Estimates, from a fitted model

Sc2CoPbSe5; ML-estimated forbidden gap; 0.69 electronvolts

Li0.01Cs0.99Br; ML-estimated static dielectric constant ε_s; 6.7

SrFeAsO4F2; ML-estimated volume per atom V₀; 12.60 Å³

PtCoO; ML-estimated room-temperature thermal conductivity; 0.336 W/(cm K)

Cd2Si2As3Sb; ML-estimated forbidden gap; 1.3 electronvolts

SrScSi4O7; ML-estimated bulk modulus K; 83 GPa

Co0.36Zn0.64O; ML-estimated refractive index n; 1.96

FeVNi; ML-estimated transverse sound velocity; 3.1 km/sec

Zn0.25Cu0.75O; ML-estimated elastic constant C12; 105 GPa

cubic Na2LiGaH6 [Fm-3m]; ML-estimated a-axis lattice constant; 8.01 Angstrom

Ce(BS2)3; ML-estimated room-temperature thermal conductivity; 0.065 W/(cm K)